Output of a DFT surrogate for known or invented materials:

Task: estimate the ML-r2SCAN result for AlVTi2C (space group P4/mmm, no. 123).
Answer: plasma frequency 1.29 eV

Q: What does ML-r2SCAN give for WNb2Ta3 (space group Imma, no. 74)?
A: The plasma frequency is 7.10 eV.

Task: estimate the ML-r2SCAN result for Zn2DySi2 (space group P-3m1, no. 164).
Answer: plasma frequency 4.96 eV

Task: estimate the ML-r2SCAN result for Sr2In6Bi3 (space group P-62m).
Answer: plasma frequency 2.92 eV

Q: What does ML-r2SCAN give for Rh8Ga4Nb3Ta (space group Fm-3m, no. 225)?
A: The plasma frequency is 3.50 eV.

Task: estimate the ML-r2SCAN result for Cr2Mn2TiHf (space group I4mm, no. 107).
Answer: plasma frequency 3.13 eV

Q: What does ML-r2SCAN give for Pd9Sc2Ca (space group P4/mmm, no. 123)?
A: The plasma frequency is 4.17 eV.

Q: What does ML-r2SCAN give for Pd7Rh (space group I4, no. 79)?
A: The plasma frequency is 5.56 eV.